Estimates, from a fitted model

# ML-estimated band gap energy [electron volts]; ML-estimated thermal conductivity [W/(m K)]; ML-estimated static dielectric constant; ML-estimated elastic modulus E [GPa]; ML-estimated bulk modulus B [GPa]
Yb0.9Na0.1CaO3: 3.7 3.2 18.7 138 120
Ba2GeIn2O7 (space group P-421m): 3.5 2.2 12.2 107 100
MnAg0.96Na0.04O4: 1.1 1.7 10.7 28.9 33
CaEuCoO4: 1.9 3.8 16.9 165 140
SbTe3In3: 0.64 1.0 17.2 36.9 29
CdCuH4: 2.7 2.3 13.4 50.0 35
Cs4Sn(PSe3)4: 2.0 0.50 9.9 17.7 14
Rb2KCl3: 8.2 2.1 4.96 21.0 17
GaN0.22As0.78: 1.1 8 13.6 125 90
Mn0.1Ba0.9Y2NiO5: 2.2 2.6 21.1 175 140
Cs2SnBr0.5Cl5.5: 4.2 0.64 6.5 14.2 11
MnAg2SnSe4: 1.3 0.66 10.6 36.2 45
Sr3BiP: 0.8 1.2 21.8 61 38
SrFeCuS3: 0.9 1.9 15.5 63 53
Ca2GaLa0.03Al0.97O5: 5.5 3.4 12.2 172 140
GdO8Te2V: 2.6 1.5 21.2 98 68
Y0.2Al0.8As: 1.6 4.8 13.5 81 67
CoP1.2As0.8: 0.36 15 30.2 274 160
In0.4Ga0.6As0.65P0.35: 1.4 6.3 13.2 97 72
Ba3Gd2Cu2As4S18: 1.9 0.72 12.5 45.4 38
Cu3As2H2O9: 3.1 3.4 7.6 82 59
Co0.99Y0.01O: 2.9 10 15.4 170 170
CsK2Sb0.98Ru0.02: 1.0 0.62 14.2 18.0 15
Ca2PbO2: 1.5 13 17.8 75 58
Sb0.2Bi0.8SO: 1.4 1.0 74 67 56
MgAg2GeS4: 2.7 0.66 7.9 47.7 58
Y0.5Lu0.5O0.7H1.6: 2.8 2.7 17.6 146 90
K0.11Rb0.89YS2: 4.0 2.8 10.4 70 46
CsCu3Te2: 1.2 0.60 11.3 36.9 31
CdBi0.92Y0.08ClO2: 3.1 1.2 17.4 55 49
Mg2Ge0.61Si0.39: 0.73 3.9 21.0 107 54
Ba0.3Sr2.7Te4O11: 3.8 1.4 11.7 56 40